Values estimated by a neural network for known or invented materials (not first-principles results):

When Fm-3m MgS(100) on P21/c TaON(100) is calculated with ML-r²SCAN+rVV10 with HSE06 band edges, the valence offset (film less substrate) is 0.67 eV. When the CsF(100) (Fm-3m)/GaAs(110) (F-43m) interface is calculated with ML-r²SCAN+rVV10 with HSE06 band edges, the valence offset (film less substrate) is -1.94 eV. When P4/nmm SrHCl(001) on R-3m MgAl2Se4(0001) is calculated with ML-r²SCAN+rVV10 with HSE06 band edges, the valence offset (film less substrate) is -1.58 eV. We ran ML-r²SCAN+rVV10 with HSE06 band edges on the Bi2GeTe4(0001) (R-3m)/RuSb2(010) (Pnnm) interface and found that its valence offset (film less substrate) is 0.06 eV. We ran ML-r²SCAN+rVV10 with HSE06 band edges on the Mg2Si(111) (Fm-3m)/Bi2Te2Se(0001) (R-3m) interface and found that its valence offset (film less substrate) is 1.04 eV. When P-31m PbSb2O6(10-11) on Pm-3m BaSnO3(100) is calculated with ML-r²SCAN+rVV10 with HSE06 band edges, the valence offset (film less substrate) is 0.66 eV. We ran ML-r²SCAN+rVV10 with HSE06 band edges on F-43m CdTe(110) on P63/mmc WSe2(0001) and found that its valence offset (film less substrate) is -0.35 eV. We ran ML-r²SCAN+rVV10 with HSE06 band edges on the Sc2Se3(001) (Fddd)/GdTaO4(001) (P2/c) interface (remark: 4f levels left out) and found that its valence offset (film less substrate) is 3.42 eV. We ran ML-r²SCAN+rVV10 with HSE06 band edges on the LaOBr(001) (P4/nmm)/Ca2ZnN2(001) (I4/mmm) interface, fit 2 and found that its valence offset (film less substrate) is -4.36 eV. We ran ML-r²SCAN+rVV10 with HSE06 band edges on the RuAl2(101) (Fddd)/BiOF(001) (P4/nmm) interface and found that its valence offset (film less substrate) is 4.07 eV. When the SrN6(011) (Fddd)/SrBiO3(10-1) (P2_1/c) interface, fit 2 is calculated with ML-r²SCAN+rVV10 with HSE06 band edges, the valence offset (film less substrate) is -1.28 eV. When the TcP3(100) (Pnma)/GeTe(110) (Fm-3m) interface, fit 2 is calculated with ML-r²SCAN+rVV10 with HSE06 band edges, the valence offset (film less substrate) is -0.82 eV. When the Sb2S3(100) (Pnma)/Ge2ON2(110) (Cmc2_1) interface is calculated with ML-r²SCAN+rVV10 with HSE06 band edges, the valence offset (film less substrate) is 1.56 eV. We ran ML-r²SCAN+rVV10 with HSE06 band edges on Pnma GeS(001) on I-42d CuGaSe2(110) and found that its valence offset (film less substrate) is -0.08 eV. We ran ML-r²SCAN+rVV10 with HSE06 band edges on P42/mnm MgTa2O6(100) on I-42d CuGaSe2(110) and found that its valence offset (film less substrate) is -3.33 eV. We ran ML-r²SCAN+rVV10 with HSE06 band edges on the CsAu(100) (Pm-3m)/HfGeO4(001) (I4_1/a) interface and found that its valence offset (film less substrate) is 3.37 eV. We ran ML-r²SCAN+rVV10 with HSE06 band edges on the ZrS3(001) (P2_1/m)/GaN(110) (F-43m) interface and found that its valence offset (film less substrate) is -0.55 eV. When the ZnSiO3(100) (C2/c)/BaSrTi2O6(110) (I4mm) [perovskite (100)] interface is calculated with ML-r²SCAN+rVV10 with HSE06 band edges, the valence offset (film less substrate) is -1.03 eV. We ran ML-r²SCAN+rVV10 with HSE06 band edges on Fm-3m CsH(100) on Fd-3m Si(110), fit 4 and found that its valence offset (film less substrate) is 0.16 eV. When the HfSe3(001) (P2_1/m)/OsSi(100) (P2_13) interface is calculated with ML-r²SCAN+rVV10 with HSE06 band edges, the valence offset (film less substrate) is -0.43 eV. We ran ML-r²SCAN+rVV10 with HSE06 band edges on the Dy2O3(110) (Ia-3)/LaAlO3(01-12) (R-3c) interface (remark: 4f levels left out) and found that its valence offset (film less substrate) is -0.79 eV. We ran ML-r²SCAN+rVV10 with HSE06 band edges on the Dy2O3(110) (Ia-3)/SrTiO3(110) (Pm-3m) interface, fit 3 (remark: 4f levels left out) and found that its valence offset (film less substrate) is -0.10 eV. We ran ML-r²SCAN+rVV10 with HSE06 band edges on the Na3OCl(100) (Pm-3m)/ZnAs(001) (Pbca) interface, fit 2 and found that its valence offset (film less substrate) is -2.31 eV. When the GaSe(0001) (P6_3/mmc)/HfO2(100) (Pca2_1) interface is calculated with ML-r²SCAN+rVV10 with HSE06 band edges, the valence offset (film less substrate) is 2.97 eV. We ran ML-r²SCAN+rVV10 with HSE06 band edges on the GeSe(100) (Pnma)/SnO2(110) (P4_2/mnm) interface, fit 2 and found that its valence offset (film less substrate) is 3.04 eV. We ran ML-r²SCAN+rVV10 with HSE06 band edges on the AlN(0001)A (P6_3mc)/BaMg2Sb2(0001) (P-3m1) interface and found that its valence offset (film less substrate) is -2.41 eV. We ran ML-r²SCAN+rVV10 with HSE06 band edges on the PbTi3O7(001) (P2_1/m)/Sr3P2O8(0001) (R-3m) interface and found that its valence offset (film less substrate) is 0.67 eV. When I4/mmm Ba4Sb2O(001) on Fd-3m Si(110) is calculated with ML-r²SCAN+rVV10 with HSE06 band edges, the valence offset (film less substrate) is -0.07 eV. We ran ML-r²SCAN+rVV10 with HSE06 band edges on the TlSbTe2(0001) (R-3m)/PbTiO3(100) (P4mm) interface and found that its valence offset (film less substrate) is 2.02 eV. We ran ML-r²SCAN+rVV10 with HSE06 band edges on the In2S3(001) (I4_1/amd)/HfSiO4(101) (I4_1/amd) interface and found that its valence offset (film less substrate) is 1.49 eV. When the BN(110) (F-43m)/GaF3(10-14) (R-3c) interface is calculated with ML-r²SCAN+rVV10 with HSE06 band edges, the valence offset (film less substrate) is 4.01 eV. We ran ML-r²SCAN+rVV10 with HSE06 band edges on the RbLuS2(10-11) (R-3m)/Ca2Sn(101) (Pnma) interface and found that its valence offset (film less substrate) is -3.07 eV.